compound; space group; case; theory; remark; result
RaSr3Cl8; I4/mmm; -; ML-hybrid DFT (HSE06); -; estimated band gap 6.54 eV
Sr4Al3C; Pmm2; -; ML-DFT (r2SCAN); -; bulk elastic modulus 30.5 GPa
non-crystalline yttrium-tantalum-hydrogen (46 at.% Y, 37 at.% Ta and 17 at.% H, ρ = 1.946 g/cm³); -; -; ML-r²SCAN+rVV10; a learned potential made the glass; ΔE_f 0.09 eV atom⁻¹
Be2GeSiP4; I-4, No. 82; iron incorporated on the silicon sublattice; ML-r²SCAN with HSE06 band edges; further charges may be stable; (−/0) defect level above the top of the valence band 0.64 eV
Nd9Dy3Mg6TiNi; P1, No. 1; -; ML-r²SCAN+rVV10; -; shear modulus 20.4 GPa
crystalline Sc3Mo on amorphous hafnium oxide, interfacial oxygen 7 nm⁻²; -; -; ML-DFT (r2SCAN); "a learned potential made the glass; this method failed a lab check"; EWF 3.34 eV
Ca2Sc2(CN2)N2; R-3m, No. 166; -; ML-hybrid DFT (HSE06); -; static relative permittivity 22.6
non-crystalline Mg25.6Si12.6Ta3.8O53.3N4.6; -; -; ML-DFT (r2SCAN); a learned potential made the glass; estimated band gap (tail states included) 3.65 eV
non-crystalline Ge-Zr-Al-O (cation ratio Ge:Zr:Al = 43:38:19); -; -; ML-r²SCAN+rVV10; a learned potential made the glass; ΔE_f -2.72 eV atom⁻¹
Cs3ReO5; P3_121, No. 152; -; ML-hybrid DFT (HSE06); -; ΔH_f -1.72 eV atom⁻¹
PtPbSb; P2/m, No. 10; -; ML-DFT (r2SCAN); -; shear modulus 25.9 GPa
CaLu2Te4; Pnma, No. 62; -; ML-DFT (r2SCAN); -; ΔH_f -1.67 eV atom⁻¹
non-crystalline germanium-arsenic-selenium (36 at.% Ge, 53 at.% As and 11 at.% Se); -; -; an ML model of a learned potential; -; density 4.80 g cm⁻³
Nb3W on amorphous alumina; -; -; ML-DFT (r2SCAN); a learned potential made the glass; work of separation with slabs frozen at the interface geometry 2.82 J m⁻²
BaAu2Zn2; P4/nmm, No. 129; -; ML-DFT (PBEsol); -; estimated band gap 0.00 eV
crystalline Mn3ZrTa4 on amorphous Al2O3; -; -; ML-DFT (r2SCAN); a learned potential made the glass; work of separation with slabs frozen at the interface geometry 3.23 J m⁻²
amorphous SiO2/HfO2 with an oxide layer of 75% Be and 25% Li; -; -; ML-DFT (r2SCAN); "a learned potential made the glass; this method failed a lab check; the HfO2 is largely crystalline"; gate threshold voltage shift -0.226 V
AsGaO3; C2/c; -; ML-hybrid DFT (HSE06); -; ε_∞ 3.52
Ga0.0625Al0.9375Sb/AlSb0.5As0.5 heterojunction (substrate: InAs(001)); -; -; ML-HSE06 with spin–orbit coupling; this method failed a lab check; valence band offset (Al0.9375Ga0.0625Sb relative to AlAs0.5Sb0.5) 0.26 eV
Y2Si2O7; P21/c; Si and Y on each other's sites, charge: 0; ML-DFT (r2SCAN); -; site-exchange energy for two neighboring atoms 5.01 eV
GaAs/MgS0.9375Te0.0625 on GaAs(001); -; -; ML-HSE06 with spin–orbit coupling; this method failed a lab check; conduction band offset (MgS0.9375Te0.0625 relative to GaAs) 0.50 eV
RbAgAl2Cl8; P-3, No. 147; -; ML-r²SCAN+rVV10; -; ΔH_f -1.78 eV atom⁻¹
PtCoO2(0001) contact to KInTe2(100); -; -; ML-r²SCAN+rVV10 with HSE06 band edges; this method failed a lab check; n-SBH 0.38 eV
SnZrNb2O8; P2, No. 3; temperature: 300; ML-DFT (r2SCAN); -; isotopically pure average lattice thermal conductivity at room temperature (r2SCAN, BTE) 1.84 W/m-K
non-crystalline Si-Ta-P-O (cation ratio Si:Ta:P = 56:26:18); -; -; ML-r²SCAN+rVV10; a learned potential made the glass; ΔE_f -2.83 eV atom⁻¹
silver(111) on lithium phosphate (010); -; -; ML-r²SCAN+rVV10 with HSE06 band edges; -; n-SBH 4.54 eV
Au5GeBi; P4/mmm, No. 123; -; ML-DFT (r2SCAN); -; shear modulus 14.5 GPa
Zn3Cr3SiGe2O15; P1, No. 1; -; ML-hybrid DFT (HSE06); -; estimated band gap 2.10 eV
amorphous Zn40W24Sn19Ga17 oxide; -; -; ML-r²SCAN+rVV10; a learned potential made the glass; E-modulus 79 GPa
Hf2ReZr; Fm-3m; (331) surface; ML-DFT (r2SCAN); -; surface formation energy 1.90 J m⁻²
ScAgHf; P6_3/mmc, No. 194; -; ML-DFT (r2SCAN); -; ΔH_f -0.04 eV atom⁻¹
Ba6ScAu; R-3, No. 148; -; ML-DFT (r2SCAN); -; ħω_p 1.37 eV